A fitted model's guesses for possibly hypothetical materials:

compound & method & remark & metal gate effective work function [eV] \\
\hline
SrV on amorphous ZrO2 & ML-r2SCAN meta-GGA & a learned potential made the glass; this method failed a lab check & 3.55 \\
HfO$_2$ with a W$_3$Bi metal gate & ML-r2SCAN meta-GGA & a learned potential made the glass; this method failed a lab check & 4.20 \\